Estimates from a network trained on simulations for possibly hypothetical materials.

According to ML-r2SCAN+rVV10, GeBiI2O6F7 (P-1, #2) has a formation energy of -1.52 eV atom⁻¹.